Task: estimate the ML-r2SCAN+rVV10 result for amorphous In44Zn36Zr20 oxide (remark: a learned potential made the glass).
Answer: formation energy -2.1 eV/atom

Task: estimate the ML-HSE06, on the structure from r2SCAN+U+rVV10 result for Mg₂NiO₆Te [R3].
Answer: electronic permittivity 3.6